crystal  symmetry  case  functional  remark  result
BeNa2Se4Si  No. 7  substitutional N impurity at the Se site, under the most favorable growth conditions for the defect  ML-r2SCAN+rVV10 with HSE06 band edges  further charges may be stable  formation energy with the Fermi level at midgap 1.72 eV
Ta2FePtSn2  I-42d  Sb on Sn's site, in the growth that favours it most  ML-r2SCAN with HSE06 band edges  further charges may be stable  formation energy with the Fermi level at midgap 0.28 eV
Ca2S4Si  No. 62  substitutional Mg impurity at the Ca site, under the most favorable growth conditions for the defect  ML-r2SCAN with HSE06 band edges  further charges may be stable  formation energy with the Fermi level at midgap 0.03 eV
BaIn2O4  No. 11  interstitial H, under the most favorable growth conditions for the defect  ML-r2SCAN with HSE06 band edges  further charges may be stable  formation energy with the Fermi level at midgap 0.16 eV
O2Zr  No. 29  substitutional Co impurity at the Zr site  an ML model of the study of a defect (r2SCAN, against HSE06's band edges)  further charges may be stable  defect formation energy (DFE) with E_F at the center of the band gap, under defect-favoring growth conditions 0.99 eV
La2Zr2O7  P-1  Cl on O's site, in the growth that favours it most  ML-r2SCAN with HSE06 band edges  further charges may be stable  formation energy with the Fermi level at midgap 0.16 eV
CsHgS  No. 65  native S interstitial, under the most favorable growth conditions for the defect  ML-r2SCAN with HSE06 band edges  further charges may be stable  formation energy with the Fermi level at midgap 0.83 eV
Ga2La3Se7  No. 143  substitutional F impurity at the Se site, under the most favorable growth conditions for the defect  ML-r2SCAN with HSE06 band edges  further charges may be stable  formation energy with the Fermi level at midgap 1.11 eV